* TlGa11As12 [P3m1]: ML-r2SCAN meta-GGA formation energy -0.39 eV/atom
* Hf<sub>4</sub>Ir<sub>7</sub>Si<sub>6</sub> [Im-3m, no. 229]: ML-DFT (PBEsol) formation energy -1.01 eV/atom
* Tl3Cu2PaO6 [C2/m]: ML-r2SCAN+U hole mass 1.36 m_e
* Zr<sub>6</sub>CdTe<sub>2</sub> [C2/c, no. 15]: ML-r2SCAN meta-GGA resistivity at 300 K 123 μΩ cm
* Cu<sub>2</sub>CdSiTe<sub>3</sub>S [Cm, no. 8]: ML-r2SCAN meta-GGA estimated band gap 0.78 eV
* a-Zr<sub>0.42</sub>La<sub>0.33</sub>Hf<sub>0.15</sub>Ta<sub>0.1</sub>O<sub>1.885</sub>: ML-r2SCAN with HSE06's shift (remark: a learned potential made the glass; this method failed a lab check) estimated Tauc gap 5.13 eV
* Sb5Te6 [C2/c]: ML-HSE06 hybrid DFT estimated band gap 0.00 eV
* TlAl<sub>7</sub>N<sub>8</sub> [Cm, no. 8]: ML-r2SCAN meta-GGA electronic permittivity by r2SCAN 4.77
* a-C<sub>25</sub>Cu<sub>60</sub>N<sub>15</sub> (density 2.847 g/cm³): ML-r2SCAN meta-GGA (remark: a learned potential made the glass) static dielectric constant 16.1
* (10-12) Ti<sub>4</sub>SnC<sub>3</sub> surface [P6<sub>3</sub>/mmc, no. 194]: ML-r2SCAN meta-GGA surface energy 2.16 J/m2
* amorphous Ta64Si29Ti7 oxide: ML-r2SCAN+rVV10 (remark: a learned potential made the glass) density 5.78 g/cm³
* Dy<sub>5</sub>Pt<sub>2</sub>Bi [I4/mcm, no. 140]: ML-r2SCAN meta-GGA bulk modulus 71 GPa
* PdO<sub>2</sub> (palladium dioxide) [P3<sub>1</sub>21, no. 152]: ML-HSE06 hybrid DFT electronic permittivity 9.1
* Zr3Co4 [R-3], neutral Co vacancy, Co-rich: ML-r2SCAN meta-GGA formation energy 1.05 eV
* BaCu<sub>2</sub>Se<sub>2</sub> (101)/NiTiO<sub>3</sub> (10-11) interface: ML-r2SCAN+rVV10 (remark: this method failed a lab check) work of separation 1.00 J/m²
* LiTb2AgSe2S2 [Cc]: ML-r2SCAN+rVV10 shear modulus 29.1 GPa